formula, space group, system, method, result
monoclinic Sr₂ScSbO₆, -, -, ML-r2SCAN shifted to the HSE06 gap, Abbe number 46.5
La₄PO₂S, P2/m, -, ML-DFT (r2SCAN), interband ε2 (0.75 eV) 22.2
Sc₄Al₂GeC₂, Imm2, -, ML-DFT (r2SCAN), elastic constant (C11) 225 GPa
PtTi₃O₈, Immm, -, ML-DFT (r2SCAN), hole polaron binding 192 meV
Ba2PtGe3, Fmmm, -, ML-DFT (r2SCAN), Poisson ratio 0.254
Ca₃PbMgS₆, P-1, for T = 300 K, ML-r2SCAN+U, heat capacity weighted anharmonic linewidth percent of frequency 3.85
Na2TaMnSi14, I4/mmm, -, ML-DFT (r2SCAN), hydrostatic bulk modulus 84 GPa
Zn₂AuAs₃, Ibam, -, ML-DFT (r2SCAN), elastic constant (C44) 21.0 GPa
BaYCa₂Pt, P4/nmm, -, ML-DFT (r2SCAN), interband ε2 (0.5 eV) 51
GdFe3(BS3)4, R32, -, ML-r2SCAN+U and HSE06, largest clamped film e31f 0.53 C/m²
Sc₂Mn₈Nb₃InGa₅Ge₂, Amm2, -, ML-DFT (r2SCAN), permittivity at 633 nm (ε2) 22.1
RaRh₂(SeO₃)₄, P2/c, -, ML-DFT (r2SCAN), Young's modulus 79 GPa
iron vanadate (FeVO₄), Fmm2, -, ML-r2SCAN+U shifted to the HSE06 gap, refractive index at 589 nm (along c) 2.47
Sr₂RuPt, P2₁/m, -, ML-DFT (r2SCAN), resistivity times mean free path 29.3 ×10⁻¹⁶ Ω m²
KSbCl₄F₂, P4₂/m, -, ML-r2SCAN+SOC, conduction spin splitting coefficient α 0.0000 eV Å
Cs₇Mg₇Nb₂P₇O₃₃, Pnma, -, ML-r2SCAN shifted to the HSE06 gap, estimated onset above band gap 0.099 eV